# Learned estimates of DFT results for real and hypothetical materials (not first-principles results)

## Ni5AgSn3 (P63/mcm)
ML-r2SCAN meta-GGA results
absolute spin polarisation at the Fermi level: 4.0 %

## monoclinic Zn₆In₄CoPd₆ (C2/m)
ML-r2SCAN meta-GGA results
absolute spin polarisation at the Fermi level: 0.5 %

## tetragonal Zn₂HfRuN₄ (I4̄)
ML-r2SCAN meta-GGA results
absolute spin polarisation at the Fermi level: 5.1 %

## KNi2Sb2 (P-31m)
ML-r2SCAN meta-GGA results
absolute spin polarisation at the Fermi level: 3.5 %